a-InTeSe (atomic ratio In:Te:Se = 5:7:88) by ML-r2SCAN (remark: a learned potential made the glass) -> static dielectric constant 11
amorphous Ge22Te48S30 by ML-r2SCAN+rVV10 (remark: a learned potential made the glass) -> Young's modulus 18 GPa
TiW2O8 in C2/c, N on O's site, in the growth that favours it most by ML-r2SCAN with HSE06 band edges (remark: further charges may be stable) -> formation energy with Fermi level in mid gap 3.6 eV
a-Ti–Zr–O–N (24.3 at.% Ti, 10.9 at.% Zr, 53.8 at.% O and 11 at.% N) by ML-r2SCAN with HSE06's shift (remark: a learned potential made the glass; this method failed a lab check) -> estimated Tauc gap 3.4 eV
SrSnO3–YScO3 heterointerface on a (001) Ba0.5Sr0.5Zr0.75Sn0.25O3 substrate by an ML model of a dielectric-dependent hybrid + spin-orbit coupling (remark: this method failed a lab check) -> hole barrier from the first layer into the second -0.7 eV
SnO6N2(101) surface in P2_1 by ML-r2SCAN -> surface energy 0.1 J/m²
Mg3V2O8 in R-3m, Fe on V's site by ML-HSE06 (remark: further charges may be stable) -> transition level above valence band (0/-1) 2.6 eV
WIr3Mo5Ni2Nb7 in P-4m2 by ML-r2SCAN -> plasma frequency 3.3 eV
In2Mg3CaBa2Sb2P4 in P312 by ML-r2SCAN+rVV10 -> estimated band gap 0.9 eV
V4Bi6CaO20 in P-1, N dopant on an O site, optimal growth conditions for forming the defect by ML-r2SCAN with HSE06 band edges (remark: further charges may be stable) -> formation energy with Fermi level in mid gap 2.7 eV
amorphous Al49Ni27Ti16Y8 oxide by ML-r2SCAN (remark: a learned potential made the glass) -> static dielectric constant 13
I-42d CuInS2(110) on Fm-3m MgO(100) by ML-r2SCAN+rVV10 with HSE06 band edges -> valence offset (film less substrate) 1.6 eV
InAg2Y3 in P-3m1, neutral vacant In site, indium chemical potential at its upper limit by ML-r2SCAN -> formation energy 2.4 eV
β-In0.5Ga1.5O3/β-AlGaO3 on β-Ga2O3(−201) by an ML model of a dielectric-dependent hybrid + spin-orbit coupling (remark: this method failed a lab check) -> hole barrier from the first layer into the second 0.5 eV
Cs2TaPO6 in P2/c by ML-r2SCANh -> electronic permittivity 2.7
P-3m1 SrMg2Sb2(0001)/P2/c ScTaO4(010) by ML-r2SCAN+rVV10 with HSE06 band edges -> valence offset (film less substrate) 4.6 eV
BaSiBO4F in P2_1/c by ML-PBE0 -> electronic permittivity 2.6
GaInCdZn6As4S8(100) surface in P-1 by ML-r2SCAN+rVV10 -> surface energy 0.6 J/m²
Pr4NS3F3(111) surface in C2/c, from the bulk band edges by ML-HSE06 (remark: 4f levels left out) -> ionization potential 5.4 eV
PrAl2N3 in Cmc21 by ML-r2SCAN -> hole mass 1.3 m_e
Pt17Ni11Sc4 in C2/m by ML-r2SCAN -> shear modulus 86 GPa
Cr in Im-3m, dilute Mo solute by ML-r2SCAN -> heat of solution from its element 0.6 eV
InVO4 in P2/c, Sn on In's site by ML-HSE06 (remark: further charges may be stable) -> transition level above valence band (+1/0) 2.5 eV
ZnO–In0.3125Al0.625Ga0.0625N heterointerface on a (10−10) GaN substrate by ML-HSE06 + spin-orbit coupling (remark: this method failed a lab check) -> electron barrier from the first layer into the second 0.1 eV
Al2O3/Ti3Cu interface, interfacial oxygen 4.5 nm⁻² by ML-r2SCAN (remark: a learned potential made the glass) -> unrelaxed work of separation 2.9 J/m²
P-6m2 WC(10-11) contact to P-3m1 HfSe2(0001) by ML-r2SCAN+rVV10 with HSE06 band edges (remark: this method failed a lab check) -> electron barrier 0.2 eV
ScTl3S3 in P2_1/m, Tl self-interstitial, optimal growth conditions for forming the defect by ML-r2SCAN+rVV10 with HSE06 band edges (remark: further charges may be stable) -> formation energy with Fermi level in mid gap 1.2 eV
H in Al at 550 K by ML-r2SCAN -> free energy of segregation to grain boundaries -0.2 eV
UBiTe in P4/nmm by ML-HSE06 -> estimated band gap 0.0 eV
GaAlNa2S4O16 in P2_1 by ML-r2SCAN -> static dielectric constant 6.4
HfBeN2(100) surface in I4_1/amd, from the bulk band edges by ML-r2SCAN -> ionization potential 4.4 eV
Y2Cu7 in Cmcm by ML-r2SCAN -> formation energy -0.2 eV per atom